Estimates, from a fitted model

# ML-estimated bulk modulus [GPa]; ML-estimated formation energy [eV per atom]; ML-estimated isotropic shear modulus [GPa]; ML-estimated mean atomic volume [Å³]; ML-estimated θ_D [K]
K0.95Ba0.04Ni1.96Se2 38.3, -0.64, 17.6, 21, 200
Nb2Sr4O9 98, -3.19, 50, 15.2, 410
Zn3Sb1.97Te0.03 53, -0.12, 19.1, 24, 210
AlFe3N2 180, -0.44, 83, 9.9, 500
Hg2.27B1.73 62, 0.23, 20.8, 16.4, 160
SrFe4Bi12 58, -0.02, 22.9, 26, 160
Si0.92Pd0.08 104, -0.08, 56, 17.2, 510
CeNi0.0888Cu1.0212As2 87, -0.91, 42.5, 19.9, 270